# Approximate values from a learned model for known or invented materials

Compound, Symmetry, Functional, Result
Hf1 La2 N1, Cmc2_1, "ML-r²SCAN, from the Fermi surface", average Drude plasma frequency 2.29 eV
Al2 C2 Cr3 V1, P3m1, ML-r2SCAN meta-GGA, unscreened plasma frequency 2.25 eV
Ca2Pd3AuAs4, P-4m2, ML-r2SCAN meta-GGA, unscreened plasma frequency 3.98 eV
Fe5 Hf4 Ta1, P4/mmm, ML-r2SCAN meta-GGA, unscreened plasma frequency 3.33 eV
Ni1 Sc2 Sn6, Cmmm, ML-r2SCAN meta-GGA, unscreened plasma frequency 4.40 eV
Cu3 Ge7 La3 Sc2 Y1, Pm, ML-r2SCAN meta-GGA, unscreened plasma frequency 2.65 eV
Bi2 Pd9 Y1, P4/mmm, ML-r2SCAN meta-GGA, unscreened plasma frequency 2.83 eV
La1 Sb4 Se6, Cmcm, ML-r²SCAN+rVV10, unscreened plasma frequency 3.08 eV
Au5 Bi2 Sb2, C2/m, ML-r2SCAN meta-GGA, unscreened plasma frequency 4.85 eV
Mg3 Si5 Y1 Zn2, Pbam, ML-r2SCAN meta-GGA, unscreened plasma frequency 3.35 eV
Ac1 Al3, Cmcm, ML-r2SCAN meta-GGA, unscreened plasma frequency 3.07 eV
Al3 Li2 Ru1 U1 Zr2, Amm2, ML-r2SCAN meta-GGA, unscreened plasma frequency 1.73 eV
Er2Pd2K, P4/mbm, ML-r2SCAN meta-GGA, unscreened plasma frequency 3.10 eV
Ga2 Pd5 Y1, I4/mmm, ML-r2SCAN meta-GGA, unscreened plasma frequency 3.92 eV
SrZn10Ga6PdAu, Cc, ML-r2SCAN meta-GGA, unscreened plasma frequency 4.10 eV
La6 Si1 Sr2, R-3m, ML-r2SCAN meta-GGA, unscreened plasma frequency 1.84 eV